Rough figures, taken from calculations and perturbed at random

When a vacancy of Be next to a vacancy of Be in wurtzite BeO is calculated with approximate HSE06 (remark: v_Be–v_Be can rearrange into a lower defect), the energy of the 0/-1 transition above the valence band top is 1.45 eV.
When Al replacing a Si atom next to a Si_Hf substitution in HfSiO4 in I41/amd is calculated with approximate HSE06 (remark: Al_Si–Si_Hf(+1) can rearrange into a lower defect; Al_Si–Si_Hf can rearrange into a lower defect; the host may rearrange around Al_Si–Si_Hf(+1)), the binding energy (positive if they attract) (Al_Si(0) + Si_Hf(+1) → Al_Si–Si_Hf(+1)) is 0.91 eV.
We ran approximate HSE06 on N in place of one Ge atom next to the Ge vacancy in germanium and found that its ε(-1/-2) referenced to the valence band edge is 0.54 eV.
When the first-neighbour pair formed by Cu on the Ga sublattice and Si on the Ga sublattice in zinc-blende GaAs is calculated with approximate HSE06, the binding energy of the complex formed via Cu_Ga(-2) + Si_Ga(+1) → Cu_Ga–Si_Ga(-1) is 0.64 eV.